Estimates, from a fitted model

# ML-estimated thermal expansion coefficient [10⁻⁶/K]; ML-estimated bulk modulus [GPa]; ML-estimated elastic modulus [GPa]
Mo₀.₈Cr₀.₂N₂O₇ 23.9 18.3 27.1
Fe1 O1 P1 Y1 [#129] 12.4 115 155
Nb2 Ni3 Se8 [#64] 15.5 39.2 63
KNaCoSi4O10 12.3 59 71
O3 Pd1 Zn2 7.2 147 122
Ag1 Sc1 Se2 [#160] 13.5 60 59
Ge2 Nd2 O7 8.2 133 148
Ca1 Na1 Sb2 23.6 29.6 40.6